{"compound": "amorphous (ZrO2)0.853(La2O3)0.053(GeO2)0.095", "method": "ML-r²SCAN with HSE06's shift", "remark": "a learned potential made the glass; this method failed a lab check", "predicted optical band gap (Tauc) [eV]": 5.2}
{"compound": "amorphous Ge21S48Te18Se13", "method": "ML-r²SCAN with HSE06's shift", "remark": "a learned potential made the glass; this method failed a lab check", "predicted optical band gap (Tauc) [eV]": 1.5}
{"compound": "amorphous (HfO2)0.785(B2O3)0.105(TiO2)0.11", "method": "ML-r²SCAN with HSE06's shift", "remark": "a learned potential made the glass; this method failed a lab check", "predicted optical band gap (Tauc) [eV]": 4.4}
{"compound": "amorphous Zr22As43Se35 (at.%)", "method": "ML-r²SCAN with HSE06's shift", "remark": "a learned potential made the glass; this method failed a lab check", "predicted optical band gap (Tauc) [eV]": 1.5}
{"compound": "amorphous (HfO2)0.936(Sc2O3)0.064", "method": "ML-r²SCAN with HSE06's shift", "remark": "a learned potential made the glass; this method failed a lab check", "predicted optical band gap (Tauc) [eV]": 5.5}
{"compound": "amorphous Bi57Si43 oxide", "method": "ML-r²SCAN with HSE06's shift", "remark": "a learned potential made the glass; this method failed a lab check", "predicted optical band gap (Tauc) [eV]": 3.9}
{"compound": "amorphous (SiO2)0.693(Al2O3)0.307", "method": "ML-r²SCAN with HSE06's shift", "remark": "a learned potential made the glass; this method failed a lab check", "predicted optical band gap (Tauc) [eV]": 6.3}
{"compound": "amorphous (SiO2)0.63(Al2O3)0.137(Y2O3)0.116(La2O3)0.116", "method": "ML-r²SCAN with HSE06's shift", "remark": "a learned potential made the glass; this method failed a lab check", "predicted optical band gap (Tauc) [eV]": 6.4}